Machine-learning estimates, not calculations

When I-42d AgGaSe2(103) on Cmcm CaSO4(001) is calculated with ML-r²SCAN+rVV10, the work of separation is 0.29 J/m².

We ran ML-r²SCAN+rVV10 on Fm-3m TbAs(100) on P-3m1 Ba3MgNb2O9(01-11) (remark: this method failed a lab check: work of separation) and found that its work of separation is 1.9 J/m².

We ran ML-r²SCAN+rVV10 on cubic Laves phase ScNi2 (111) on top of cubic CdSe (110) (remark: this method failed a lab check: work of separation) and found that its work of separation is 2.09 J/m².

When Immm Nb3B4(001) on C2/m Pt3Si(110) is calculated with ML-r²SCAN+rVV10, the work of separation is 4.46 J/m².

When hexagonal AuSn (0001) on top of hexagonal ZrNi3 (10-10) is calculated with ML-r²SCAN+rVV10, the work of separation is 2.85 J/m².

When bcc V (111) on top of tetragonal CuMnAs (100) is calculated with ML-r²SCAN+rVV10, the work of separation is 3.66 J/m².

We ran ML-r²SCAN+rVV10 on cubic K2Se (110) on top of β-Mg2Si (110) and found that its work of separation is 0.66 J/m².

We ran ML-r²SCAN+rVV10 on CrB-type TaB (010) on top of TiSi2 (010) (Cmcm) and found that its work of separation is 4.82 J/m².